Estimates, from a fitted model

For each compound: ML-estimated elastic constant C11 [GPa]; ML-estimated Debye characteristic temperature [K]
Lu3Ge is 114 214
CaHfSe3 is 108 240
rubidium strontium fluoride is 87 295
Y3ErMn2Cd3 is 100 244
HgCaRbF<sub>5</sub> is 81 224
SrF<sub>4</sub>Bi<sub>12</sub> is 76 141
Sr0.7Pr0.3 is 23.3 144
CoGe<sub>0.9</sub>Sn<sub>0.1</sub> is 276 437
HfCo<sub>0.6</sub>Ni<sub>0.4</sub>Sn is 237 318
iridium mononitride is 508 392
EuGe<sub>0.9</sub>Nb<sub>0.1</sub>O<sub>3</sub> (Pm-3m) is 240 441
Fe0.9Co1.1 is 255 474
NbBiS4 is 75 215
rubidium hexabromoplatinate (Fm-3m) is 20.4 124
DySb<sub>5</sub>Ru is 147 242
GaCsI<sub>3</sub>Cl is 18.5 108